Machine-learning estimates for materials that may not exist (not simulated directly).

When Ti6AgSb2 (#176) is calculated with ML-r²SCAN, the bare plasma frequency ωpl is 1.94 eV.
We ran ML-r²SCAN on InIr9Au2 (#123) and found that its bare plasma frequency ωpl is 5.00 eV.
We ran ML-r²SCAN on YbNi2P2 (#139) and found that its bare plasma frequency ωpl is 3.81 eV.
When Sc3Mn11Al2Ga4Ru4 (#156) is calculated with ML-r²SCAN, the bare plasma frequency ωpl is 1.45 eV.
We ran ML-r²SCAN on BaLa2Al2 (#15) and found that its bare plasma frequency ωpl is 1.66 eV.
When Th2FeC2 (Pmmn) is calculated with ML-r²SCAN, the bare plasma frequency ωpl is 2.35 eV.
When ZrV4Ru5 (#123) is calculated with ML-r²SCAN, the bare plasma frequency ωpl is 3.88 eV.
We ran ML-r²SCAN on YSi4S4 (#12) and found that its bare plasma frequency ωpl is 1.83 eV.
When Ca4Sc4SnGeBi8 (Fd-3m) is calculated with ML-r²SCAN, the bare plasma frequency ωpl is 2.83 eV.
We ran ML-r²SCAN on Sr2BiO4 (#139) and found that its bare plasma frequency ωpl is 2.90 eV.
We ran ML-r²SCAN on La3Pu2Cr6Ga6Pd16 (#119) and found that its bare plasma frequency ωpl is 1.92 eV.
When GaMoO2 (#13) is calculated with ML-r²SCAN, the bare plasma frequency ωpl is 3.94 eV.
When FeNi3Na4 (#12) is calculated with ML-r²SCAN, the bare plasma frequency ωpl is 3.26 eV.
We ran ML-r²SCAN on LaZn3Ga3 (#11) and found that its bare plasma frequency ωpl is 4.00 eV.
When LaTaBi3RuO9 (#7) is calculated with ML-r²SCAN, the bare plasma frequency ωpl is 1.15 eV.
When V2Al5Ge5 (#63) is calculated with ML-r²SCAN, the bare plasma frequency ωpl is 2.50 eV.
When Ca11In3Ga3Ni2Sn (#189) is calculated with ML-r²SCAN, the bare plasma frequency ωpl is 2.38 eV.
When Hf3P2S3 (#156) is calculated with ML-r2SCAN+rVV10, the bare plasma frequency ωpl is 1.68 eV.
When CuAu2Sn (#194) is calculated with ML-r²SCAN, the bare plasma frequency ωpl is 6.62 eV.
We ran ML-r²SCAN on V12WSn3 (#47) and found that its bare plasma frequency ωpl is 1.93 eV.
We ran ML-r²SCAN on Y3Pd5Si2 (#127) and found that its bare plasma frequency ωpl is 3.04 eV.
We ran ML-r²SCAN on Y2IrPt3Ag2 (#156) and found that its bare plasma frequency ωpl is 3.63 eV.
We ran ML-r2SCAN+rVV10 on MnNbSn2Te6 (#12) and found that its bare plasma frequency ωpl is 1.93 eV.
We ran ML-r²SCAN on MnFe7 (Fm-3m) and found that its bare plasma frequency ωpl is 4.93 eV.
When RhCoGaSr (#65) is calculated with ML-r²SCAN, the bare plasma frequency ωpl is 2.96 eV.
When Ti6PdBi (#200) is calculated with ML-r²SCAN, the bare plasma frequency ωpl is 2.12 eV.
When Ce4Y8C4I10Cl5 (#71) is calculated with ML-r2SCAN+rVV10, the bare plasma frequency ωpl is 1.38 eV.
We ran ML-r²SCAN on Ni2Pd6Ag (#139) and found that its bare plasma frequency ωpl is 5.38 eV.
When Co7Pt9 (#221) is calculated with ML-r²SCAN, the bare plasma frequency ωpl is 5.59 eV.
When Ti3Zn9Fe3Ni6F (#6) is calculated with ML-r²SCAN, the bare plasma frequency ωpl is 2.24 eV.
When ScMn3Nb2B12 (#107) is calculated with ML-r²SCAN, the bare plasma frequency ωpl is 2.73 eV.
When La31Nb (#225) is calculated with ML-r²SCAN, the bare plasma frequency ωpl is 2.46 eV.